A fitted model's guesses for possibly hypothetical materials (not simulated directly):

With ML-r2SCAN meta-GGA, we obtain for ZrSn2 in P63/mmc a small-sphere absorption in water over the 700–1350 nm range of 4.67 μm²/μm³. Calculations on La2Cu3PdSn4 in P-4m2, tetragonal with ML-r2SCAN meta-GGA yield an absorptance averaged over the solar spectrum in the opaque limit of 41.6 %. Calculations on La2Pt2O7 in Pnma, orthorhombic with ML-HSE06 hybrid DFT yield an atomic volume of 13.2 Å^3/atom. With ML-r2SCAN+rVV10 shifted to the HSE06 gap, we obtain for C4H2Br2N2S in P21/c, monoclinic a lowest photon energy with direct absorption coefficient α_dir ≥ 1 μm⁻¹ of 3.36 eV.